Learned estimates of DFT results for real and hypothetical materials:

When Pt(NH3)2(OH)2Br2 (space group #11) is calculated with ML-r2SCAN+SOC, the CB spin-splitting coefficient α is 0.0000 eV Å.